Machine-learning estimates, not calculations

{"compound": "α-Al2O3", "system": "W(i) [+1]", "method": "estimated r2SCAN", "energy barrier for diffusion (excluding formation) [eV]": 2.7}
{"compound": "3C-SiC", "space_group": "F-43m", "system": "Au_C-Mn_i complex", "method": "surrogate HSE06", "binding energy (positive if they attract) (Au_C(0) + Mn_i(+1) → Au_C–Mn_i(+1)) [eV]": 2.37}
{"compound": "zinc-blende GaAs", "space_group": "F-43m", "system": "F on As's site next to interstitial Na", "method": "surrogate HSE06", "remark": "shallow levels aren't counted", "+1/-1 level below the conduction band minimum [eV]": 0.44}
{"compound": "beta-Ga2O3", "space_group": "C2/m", "system": "complex of indium at a gallium site and a niobium atom occupying a gallium site", "method": "surrogate HSE06", "remark": "shallow levels aren't counted", "ε(+2/+1) referenced to the valence band edge [eV]": 2.79}
{"compound": "HfZrO4", "space_group": "Pc", "system": "complex of a Si_Hf substitution and interstitial Be, an ordered alloy", "method": "ML-estimated HSE06", "remark": "shallow levels aren't counted", "(+2/0) level measured from the valence band maximum [eV]": 4.17}
{"compound": "zircon, ZrSiO4", "system": "nearest-neighbour pair of the As-on-Zr substitution and the Si interstitial", "method": "ML-HSE06", "binding energy evaluated at the valence band's top [eV]": -0.7}
{"compound": "α-quartz SiO2", "system": "Ga on Si's site next to interstitial H", "method": "ML-predicted HSE06", "association energy for Ga_Si(-1) + H_i(-1) → Ga_Si–H_i(-2) [eV]": -0.81}
{"compound": "monoclinic ZrO2", "system": "lithium replacing a zirconium atom paired with an extra, interstitial cobalt atom", "method": "surrogate HSE06", "binding energy associated with Li_Zr(-3) + Co_i(+2) → Li_Zr–Co_i(-1) [eV]": 2.41}
{"compound": "SiGe, ordered as zinc blende (the real alloy is random)", "system": "Si vacancy and Zn occupying one Ge site side by side", "method": "ML-estimated HSE06", "binding energy of the pair in charge state -2 [eV]": 0.77}
{"compound": "silicon", "system": "Cr interstitial next to an extra, interstitial H atom", "method": "surrogate HSE06", "remark": "shallow levels aren't counted", "thermodynamic +1/0 level above the valence band [eV]": 0.24}
{"compound": "monoclinic HfO2", "space_group": "P21/c", "system": "nearest-neighbor pair of an Y atom occupying a Hf site and substitutional O on the Hf sublattice", "method": "ML-predicted HSE06", "binding energy of the complex formed via O_Hf(-4) + Y_Hf(-1) → O_Hf–Y_Hf(-5) [eV]": -0.27}
{"compound": "wurtzite AlN", "system": "Fe_Al-Li_Al complex", "method": "ML-HSE06", "remark": "shallow levels aren't counted", "energy of the -1/-2 transition above the valence band top [eV]": 1.94}
{"compound": "wurtzite GaN", "space_group": "P63mc", "system": "one As atom in place of a host N atom directly beside the Cl-on-N substitution", "method": "ML-HSE06", "remark": "shallow levels aren't counted", "ε(+2/0) above the valence band maximum [eV]": 2.99}
{"compound": "cubic GaSb", "system": "complex of Ge in place of one Ga atom and a vacancy on the Sb site", "method": "estimated HSE06", "binding energy (positive if they attract) (Ge_Ga(+1) + v_Sb(-1) → Ge_Ga–v_Sb(0)) [eV]": 0.74}
{"compound": "c-BN", "system": "Fe on the B sublattice with the V_B defect as its nearest neighbour", "method": "surrogate HSE06", "remark": "shallow levels aren't counted", "ε(0/-1) − E_V [eV]": 1.96}
{"compound": "quartz-type GeO2", "system": "Mg atom occupying a Ge site next to a Ti_Ge substitution", "method": "ML-estimated HSE06", "complex binding energy, Mg_Ge(+1) + Ti_Ge(0) → Mg_Ge–Ti_Ge(+1) [eV]": 0.91}
{"compound": "zinc-blende ZnS", "space_group": "F-43m", "system": "C on S's site next to C on S's site", "method": "ML-HSE06", "binding energy (positive if they attract) (C_S(-2) + C_S(-2) → C_S–C_S(-4)) [eV]": -1.42}
{"compound": "bixbyite In2O3", "system": "complex of S at a site normally held by O and substitutional Ti on the In site at nearest-neighbour separation", "method": "ML-estimated HSE06", "remark": "shallow levels aren't counted", "ε(+3/+1) − E_V [eV]": 1.35}
{"compound": "InGaZnO4", "space_group": "P2/m", "system": "Ge_In-P_O complex, an ordered alloy", "method": "ML-estimated HSE06", "neutral binding energy [eV]": 1.73}
{"compound": "zinc-blende ZnTe", "system": "Re_Zn-V_Zn pair [-1]", "method": "surrogate HSE06", "migration enthalpy [eV]": 1.75}
{"compound": "cubic Sc2O3", "space_group": "Ia-3", "system": "extra, interstitial F atom beside an extra, interstitial Co atom", "method": "ML-estimated HSE06", "pair binding energy (Co_i(+2) + F_i(0) → Co_i–F_i(+2)) [eV]": 0.96}
{"compound": "hexagonal La2O3", "system": "Sr_La-Fe_i complex", "method": "estimated HSE06", "binding energy (Fermi level at the conduction band's bottom) [eV]": 0.02}
{"compound": "rutile TiO2", "system": "Mg substituting for Ti immediately neighbouring Na at a site normally held by Ti", "method": "ML-predicted HSE06", "fixed-charge binding energy (q = -3) [eV]": 0.12}